Rough figures, taken from calculations and perturbed at random

approximate DFT-HSE06 predicts that Cl on O's site next to F on O's site in alpha-Al2O3 (R-3c) (remark: the host may rearrange around Cl_O(-1)) has a pair binding energy for n-type limit, EF = Ec (energy released on pairing) of 1.8 eV.
approximate DFT-HSE06 gives the Nb_{Zr}–O_{i} pair in monoclinic ZrO2 a pair binding energy for neutral defects (energy released on pairing) of 1.42 eV.
approximate DFT-HSE06 gives the Vac_{Si}–H_{i} pair in 4H-SiC (P63mc) (remark: v_Si–H_i can rearrange into a lower defect; v_Si(-4) may not be converged; v_Si can rearrange into a lower defect) a pair binding energy for n-type limit, EF = Ec (energy released on pairing) of 2.92 eV.
approximate DFT-HSE06 predicts that the Zn_{Si}–Cr_{i} pair in Si has a pair binding energy for neutral defects (energy released on pairing) of 2.4 eV.
approximate DFT-HSE06 gives O on N's site next to P on N's site in wurtzite GaN (P63mc) a pair binding energy for (O_{N}-P_{N})^{•} from O_{N}^{•} + P_{N}^{×} (energy released on pairing) of -0.03 eV.
approximate DFT-HSE06 gives the Hf_{Al}–N_{i} pair in AlN a pair binding energy for neutral defects (energy released on pairing) of 3.55 eV.
approximate DFT-HSE06 gives the Sc_{Hf}–Ta_{Hf} pair in ordered Hf0.5Zr0.5O2 (Pc) (an ordered alloy) a pair binding energy for (Sc_{Hf}-Ta_{Hf})^{×} from Sc_{Hf}′ + Ta_{Hf}^{•} (energy released on pairing) of 0.38 eV.
approximate DFT-HSE06 predicts that the Vac_{Ge}–F_{i} pair in Ge has a pair binding energy for (Vac_{Ge}-F_{i})′ from Vac_{Ge}^{×} + F_{i}′ (energy released on pairing) of 1.45 eV.
approximate DFT-HSE06 predicts that a vacancy of Si next to interstitial H in Si2N2O (Cmc21) (remark: the host may rearrange around v_Si–H_i(+1); v_Si can rearrange into a lower defect) has a pair binding energy for (Vac_{Si}-H_{i})^{•} from Vac_{Si}^{×} + H_{i}^{•} (energy released on pairing) of 1.8 eV.
approximate DFT-HSE06 gives the S_{N}–Vac_{N} pair in BN (F-43m) (remark: S_N–v_N(0) can rearrange into a lower defect; S_N–v_N can rearrange into a lower defect; v_N can rearrange into a lower defect) a pair binding energy for neutral defects (energy released on pairing) of 3.98 eV.
approximate DFT-HSE06 gives the C_{O}–Y_{Hf} pair in o-HfO2 (Pca21) a pair binding energy for (C_{O}-Y_{Hf})^{•} from C_{O}^{••} + Y_{Hf}′ (energy released on pairing) of 0.8 eV.
approximate DFT-HSE06 predicts that the Sn_{Si}–Li_{i} pair in alpha-quartz SiO2 (P3221) (remark: the host may rearrange around Sn_Si–Li_i(-1); the host may rearrange around Li_i(-1)) has a pair binding energy for (Sn_{Si}-Li_{i})′ from Sn_{Si}^{×} + Li_{i}′ (energy released on pairing) of 3.62 eV.
approximate DFT-HSE06 predicts that the Na_{Cu}–H_{i} pair in cuprite Cu2O has a pair binding energy for neutral defects (energy released on pairing) of 0.24 eV.
approximate DFT-HSE06 gives the Sc_{Ti}–Vac_{Sr} pair in tetragonal SrTiO3 (I4/mcm) (remark: sensitive to the host's soft mode; the perfect host can distort, which the reference lacks) a pair binding energy for (Sc_{Ti}-Vac_{Sr})′′′ from Sc_{Ti}′ + Vac_{Sr}′′ (energy released on pairing) of -0.05 eV.
approximate DFT-HSE06 gives the Ge_{C}–P_{C} pair in cubic diamond (C) a pair binding energy for neutral defects (energy released on pairing) of -1.59 eV.
approximate DFT-HSE06 predicts that the P_{Ge}–Vac_{O} pair in α-quartz GeO2 (P3121) (remark: the host may rearrange around P_Ge(-1)) has a pair binding energy for (P_{Ge}-Vac_{O})′ from P_{Ge}′ + Vac_{O}^{×} (energy released on pairing) of 0.26 eV.